Predictions of a model fitted to DFT for materials that may not exist (not first-principles results):

1L-h-BN/Bi(011̄2) was studied in ML-r2SCAN+rVV10 with HSE06 band edges (remark: this method failed a lab check), where its φBn equals 2.9 eV. Within ML-r2SCAN+rVV10 with HSE06 band edges, monolayer ZrNCl on PdBi2 (remark: this method failed a lab check) is found to have a φBn of 0.1 eV. Within ML-r2SCAN+rVV10 with HSE06 band edges, 1L-α-In₂Se₃ (tetrahedral In down)/TiN(100) (remark: this method failed a lab check) is found to have a φBn of -0.1 eV. 1L-GaTe/HfTe₂ was studied in ML-r2SCAN+rVV10 with HSE06 band edges (remark: this method failed a lab check), where its φBn equals 1.3 eV. Within ML-r2SCAN+rVV10 with HSE06 band edges, 1L-WSe₂/MoSi₂(110) (remark: this method failed a lab check) is found to have a φBn of 0.6 eV. Within ML-r2SCAN+rVV10 with HSE06 band edges, 1L-PtS₂/PtTe (remark: this method failed a lab check) is found to have a φBn of 0.8 eV. 1L-GeS/HfTe₂ was studied in ML-r2SCAN+rVV10 with HSE06 band edges (remark: this method failed a lab check), where its φBn equals 1.7 eV. Within ML-r2SCAN+rVV10 with HSE06 band edges, 1L-InSe/NiSi₂(110) (remark: this method failed a lab check) is found to have a φBn of 0.5 eV.